Estimated by a model fitted to DFT

Crystal	Symmetry	Case	Functional	Result
GaAs	F-43m	Sn migration by the interstitial mechanism, zinc-blende, charge +1	estimated r2SCAN	migration barrier 1.07 eV
cubic ceric oxide	-	pair made of a missing oxygen atom and a missing oxygen atom	surrogate HSE06	E_bind (isolated defects minus complex) for (v(O)-v(O)) (q = 0) formed from v(O) (q = 0) + v(O) (q = 0) 0.15 eV
zinc telluride	-	aluminum interstitial migration, charge state +1	ML-predicted HSE06	migration barrier 1 eV
wurtzite AlN	P63mc	La on Al's site next to Si on Al's site	ML-HSE06	E_bind (isolated defects minus complex) for (La(Al)-Si(Al)) (q = 0) formed from La(Al) (q = 0) + Si(Al) (q = +1) + e⁻ 0.49 eV